Estimates for ideal, clean interfaces

Crystal, Theory, Remark, Work of separation [J/m²]
P63/mcm Zr5Si3(0001) on I4/mmm Ba2ZnN2(101), surrogate r2SCAN+rVV10, this method failed a lab check: work of separation, 2.17
Fm-3m Rh(100) grown on Im-3m Li(100), surrogate r2SCAN+rVV10, -, 3.3
R-3m NaInSe2(10-11) grown on Fd-3m Ge(100), surrogate r2SCAN+rVV10, -, 0.93
Pm-3n V3Ge(100) grown on P-62m Pd2Ge(10-10), surrogate r2SCAN+rVV10, -, 3.83
P-3m1 Zr5Te6(10-11) on Fm-3m SnF3(100), surrogate r2SCAN+rVV10, this method failed a lab check: work of separation, 0.51
Pm-3m ThTe(110) on Pm-3m YbIn(111), surrogate r2SCAN+rVV10, -, 1.53
NiAl(110) on TaSi2(11−21) (C40 structure), surrogate r2SCAN+rVV10, "this method has passed no lab check, and failed one on pairs that react", 3.07
Fe(110) on TiC(110) (rock salt structure), surrogate r2SCAN+rVV10, "this method has passed no lab check, and failed one on pairs that react", 4.68
Cmcm Nb2B3(111) grown on Fm-3m TaN(100), surrogate r2SCAN+rVV10, -, 3.31
Cmc2_1 BaMgF4(010) grown on I4/mmm Ba2ZnN2(001), surrogate r2SCAN+rVV10, -, 0.65
Fm-3m Ag(111) on I4/mcm AgAuF4(112), surrogate r2SCAN+rVV10, this method failed a lab check: work of separation, 1.16
P-4m2 Si3Ge(110) [diamond structure (100)] grown on I4/mmm Sr2ZnN2(001), surrogate r2SCAN+rVV10, -, 2.06
P2/c MgWO4(010) grown on Fm-3m Li2Te(110), surrogate r2SCAN+rVV10, -, 0.4
Pm-3m CuAu3(100) grown on Im-3m W(110), surrogate r2SCAN+rVV10, -, 4.07
interface between Sb(0001) and VSi-terminated V3Si(001), surrogate r2SCAN+rVV10, "this method has passed no lab check, and failed one on pairs that react", 2.19
P4/mmm TiAl(110) grown on Cmcm BaZnOS(010), surrogate r2SCAN+rVV10, this method failed a lab check: work of separation, 0.94
R-3m TlBiTe2(01-12) grown on I4/mmm Ca4As2O(101), surrogate r2SCAN+rVV10, -, 0.87
Fm-3m HfB12(110) grown on Pm-3m TmTl(110), surrogate r2SCAN+rVV10, -, 3.36
I4_1md TaAs(101) grown on Pbcn Mo2C(101), surrogate r2SCAN+rVV10, -, 4.02
Im-3m W(111) on Pmn21 Cu2HgSiSe4(010), surrogate r2SCAN+rVV10, this method failed a lab check: work of separation, 2.64
P-3m1 PdTe2(0001) grown on R-3m NaN3(01-12), surrogate r2SCAN+rVV10, this method failed a lab check: work of separation, 0.27
I4_1/amd Sn(101) grown on Fm-3m CaF2(111), surrogate r2SCAN+rVV10, this method failed a lab check: work of separation, 0.27
I4/mcm BaTe2(100) grown on Fd-3m C(111), surrogate r2SCAN+rVV10, -, 1.73
interface between RuAl(110) and Ti-terminated Ti5Si3(0001), surrogate r2SCAN+rVV10, "this method has passed no lab check, and failed one on pairs that react", 3.68